Estimates, from a fitted model

# ML-estimated band gap energy [electron-volts]; ML-estimated volume per atom V₀ [Å³]; ML-estimated melting point [K]; ML-estimated linear thermal expansion coefficient [10⁻⁶/K]; ML-estimated thermal conductivity [W/(cm K)]
HNa2FeO3 is 2.47 11.76 960 18.1 0.029
Sr3Hf3Hg5S14 is 2.20 23.9 1300 11.8 0.0056
BaV2H4O4 is 2.32 10.52 1100 16.0 0.019
Gd2CrInTe6 is 0.28 29.3 1300 14.0 0.0069
Y6HgSeS9 is 2.27 23.5 1700 9.6 0.015
Yb2MnCuO6 is 1.51 10.75 1800 9.5 0.029
Cu2O8Zr3 is 2.61 11.74 2100 7.1 0.042
Bi1.13Sb0.87Te2S is 0.29 30.5 900 15.9 0.0077